CrCo2 (P63/mmc) by ML-DFT (r2SCAN) => magnetization M 0.47 Bohr magnetons per atom
KSr3Co4O12 (P1) by ML-r²SCAN+U shifted to the HSE06 gap => photon energy hν at the 10 per micron onset of direct absorption 2.9 eV
KCuHfSe3 (Cmcm) by ML-DFT (r2SCAN) => calculated density 6.0 g/cm^3
MnYO(LaO3) (Pnma) by ML-DFT (r2SCAN) => vibrational contribution to the free energy at 1000 K -270 meV per atom
interface of GaAs with ZnHgS (Zn fraction 0.125) on a (110) InP substrate by ML-HSE06 with spin–orbit coupling => estimated E_g(GaAs) 0.53 eV
LaSb3O9 (P21/m) by ML-DFT (r2SCAN) => C33 232 GPa
Ba6Al9Fe2Ge3Pt12 (Pbam) by ML-DFT (r2SCAN) => magnitude of the spin polarization at the Fermi level 1 %
Sc2MnGe3 (Cm) by ML-DFT (r2SCAN) => interband imaginary permittivity ε″ at 1 eV 37
Mn4PbGe (P4/nmm) by ML-DFT (r2SCAN) => cohesive energy per atom with spin-orbit coupling (SOC) 3.2 eV atom⁻¹
NbNi2 (P63/mmc) by ML-DFT (r2SCAN) => zero-point energy 34 meV per atom
Ti2V2Rh (I4/mmm) by ML-DFT (r2SCAN) => volume-normalized absorption cross section of a small nanosphere in water (400–700 nm) 12 μm²/μm³
Ca4AlBi (P-43m) by ML-DFT (r2SCAN) => ⟨ε_2^inter⟩ (800–2500 nm) 14
BaCuRe4O10 (P-1) by ML-DFT (r2SCAN) => estimated smallest valence-to-conduction band separation at the same k-point 0.4 eV
Al3Ge (Pm-3m) by ML-DFT (r2SCAN) => interband imaginary permittivity ε″ at 3 eV 7.3
Ni3O4 (I41/amd), at a temperature of 300 K by ML-r²SCAN+U => lattice thermal conductivity κ_l in the c direction 22 W m-1 K-1
Ni2PdSe6 (C2/m) by ML-r²SCAN+rVV10 => ρλ figure of merit along the worst transport axis 30 ×10⁻¹⁶ Ω m²